Q: What does ML-r2SCAN with HSE06 band edges give for Fe on Ca's site in Ca3GeO in Pm-3m (remark: further charges may be stable)?
A: The transition level ε(0/−) measured from the VBM is 0.25 eV.

Task: estimate the ML-r2SCAN with HSE06 band edges result for Li on the Ca site (Li_Ca) in Ca4P6O19 in P-1, No. 2 (remark: further charges may be stable).
Answer: transition level ε(0/−) measured from the VBM 2.00 eV

Q: What does ML-r2SCAN with HSE06 band edges give for interstitial O (O_i) in BaBe4Au2O8 in I4/mmm, No. 139 (remark: further charges may be stable)?
A: The transition level ε(0/−) measured from the VBM is 1.96 eV.

Q: What does ML-HSE06 hybrid DFT give for N on the S site (N_S) in Sb2AsS2 in C2/m, No. 12 (remark: further charges may be stable)?
A: The transition level ε(0/−) measured from the VBM is 0.00 eV.

Q: What does ML-r2SCAN with HSE06 band edges give for Li on the Ca site (Li_Ca) in double perovskite Ca3TeO6 (remark: further charges may be stable)?
A: The transition level ε(0/−) measured from the VBM is 1.28 eV.

Q: What does ML-HSE06 hybrid DFT give for Si on the Ga site (Si_Ga) in GaAs in P6_3mc, No. 186 (remark: further charges may be stable)?
A: The transition level ε(0/−) measured from the VBM is 1.55 eV.

Q: What does ML-DD-RSH-CAM give for a Pt-on-Hf antisite defect (Pt_Hf) in PtHf6Mo11O48 in Cm, No. 8 (remark: further charges may be stable)?
A: The transition level ε(0/−) measured from the VBM is 3.21 eV.

Q: What does ML-HSE06 hybrid DFT give for interstitial S (S_i) in Cs4Ba2Ti2Te5S6 in P3m1, No. 156 (remark: further charges may be stable)?
A: The transition level ε(0/−) measured from the VBM is 0.99 eV.

Task: estimate the ML-r2SCAN with HSE06 band edges result for an O-on-Ta antisite defect (O_Ta) in BaTa2O6 in C2/m, No. 12 (remark: further charges may be stable).
Answer: transition level ε(0/−) measured from the VBM 2.19 eV

Q: What does ML-r2SCAN+rVV10 with HSE06 band edges give for Ge on P's site in P2S3 in P-1 (remark: further charges may be stable)?
A: The transition level ε(0/−) measured from the VBM is 1.19 eV.

Q: What does ML-HSE06 hybrid DFT give for Si on As's site in Ba3Ac2UAs6 in C2/m (remark: further charges may be stable)?
A: The transition level ε(0/−) measured from the VBM is 0.52 eV.

Task: estimate the ML-r2SCAN with HSE06 band edges result for Sm on Pd's site in SrPdV3O2N5 in P21/c (remark: further charges may be stable; 4f levels left out).
Answer: transition level ε(0/−) measured from the VBM 1.82 eV

Q: What does ML-r2SCAN+rVV10 with HSE06 band edges give for a Cs vacancy (V_Cs) in CsGdHgS3 in Cmcm, No. 63 (remark: further charges may be stable)?
A: The transition level ε(0/−) measured from the VBM is 0.39 eV.

Q: What does ML-HSE06 hybrid DFT give for a N-on-Cd antisite defect (N_Cd) in C7H5CdN3S2 in P2_1/c, No. 14 (remark: further charges may be stable)?
A: The transition level ε(0/−) measured from the VBM is 1.93 eV.

Q: What does ML-DD-RSH-CAM give for a La vacancy (V_La) in La2Al2GeS8 in Cmc2_1, No. 36 (remark: further charges may be stable)?
A: The transition level ε(0/−) measured from the VBM is 1.21 eV.

Q: What does ML-r2SCAN+rVV10 with HSE06 band edges give for N on the Se site (N_Se) in Rb2Se2 in P-62m, No. 189 (remark: further charges may be stable)?
A: The transition level ε(0/−) measured from the VBM is 1.88 eV.

Task: estimate the ML-HSE06 hybrid DFT result for a Mg vacancy (V_Mg) in ordered Mg0.75Cd0.25O in P-4m2, No. 115 (remark: further charges may be stable).
Answer: transition level ε(0/−) measured from the VBM 1.34 eV

Q: What does ML-DD-RSH-CAM give for C on P's site in LaMg3P3 in P63/mmc (remark: further charges may be stable)?
A: The transition level ε(0/−) measured from the VBM is 0.39 eV.

Q: What does ML-DD-RSH-CAM give for N on the O site (N_O) in double perovskite La2ZnPtO6 (remark: further charges may be stable)?
A: The transition level ε(0/−) measured from the VBM is 2.27 eV.

Q: What does ML-r2SCAN+rVV10 with HSE06 band edges give for O on the Se site (O_Se) in ordered SiSe0.5S1.5 in Cm, No. 8 (remark: further charges may be stable)?
A: The transition level ε(0/−) measured from the VBM is 3.50 eV.

Q: What does ML-r2SCAN with HSE06 band edges give for a S vacancy (V_S) in Tl2HgS2 in C2/m, No. 12 (remark: further charges may be stable)?
A: The transition level ε(0/−) measured from the VBM is 1.45 eV.

Q: What does ML-r2SCAN with HSE06 band edges give for interstitial H in Ca(N3)2 in Fddd (remark: further charges may be stable)?
A: The transition level ε(0/−) measured from the VBM is 2.89 eV.

Task: estimate the ML-HSE06 hybrid DFT result for Sc on the Ti site (Sc_Ti) in beta-Ba2TiO4 (remark: further charges may be stable).
Answer: transition level ε(0/−) measured from the VBM 1.20 eV

Q: What does ML-DD-RSH-CAM give for a Mn-on-Sb antisite defect (Mn_Sb) in MnSb2Se4 in R-3m, No. 166 (remark: further charges may be stable)?
A: The transition level ε(0/−) measured from the VBM is 0.05 eV.

Q: What does ML-r2SCAN with HSE06 band edges give for Rh on the Zr site (Rh_Zr) in Mg4ZrN4 in P-1, No. 2 (remark: further charges may be stable)?
A: The transition level ε(0/−) measured from the VBM is 1.87 eV.

Q: What does ML-HSE06 hybrid DFT give for a Ca vacancy (V_Ca) in CaHgZn2S4 in I-42m, No. 121 (remark: further charges may be stable)?
A: The transition level ε(0/−) measured from the VBM is 1.11 eV.

Task: estimate the ML-r2SCAN+rVV10 with HSE06 band edges result for a H-on-O antisite defect (H_O) in LiHCO3 in P-1, No. 2 (remark: further charges may be stable).
Answer: transition level ε(0/−) measured from the VBM 4.31 eV

Task: estimate the ML-HSE06 hybrid DFT result for C on the N site (C_N) in InGa2N3 in Cmc2_1, No. 36 (remark: further charges may be stable).
Answer: transition level ε(0/−) measured from the VBM 0.80 eV

Task: estimate the ML-HSE06 hybrid DFT result for Mg on the Al site (Mg_Al) in ordered In0.75Al0.25Sb in P-43m, No. 215 (remark: further charges may be stable).
Answer: transition level ε(0/−) measured from the VBM 0.04 eV

Task: estimate the ML-r2SCAN with HSE06 band edges result for Ca vacancy in Ca3Ga2As4 in C2/c (remark: further charges may be stable).
Answer: transition level ε(0/−) measured from the VBM 0.00 eV

Q: What does ML-r2SCAN+rVV10 with HSE06 band edges give for Cd vacancy in CdIn4As4Te in R3m (remark: further charges may be stable)?
A: The transition level ε(0/−) measured from the VBM is 0.07 eV.

Task: estimate the ML-HSE06 hybrid DFT result for a Mg vacancy (V_Mg) in Mg2Si5N8 in Pmn2_1, No. 31 (remark: further charges may be stable).
Answer: transition level ε(0/−) measured from the VBM 0.94 eV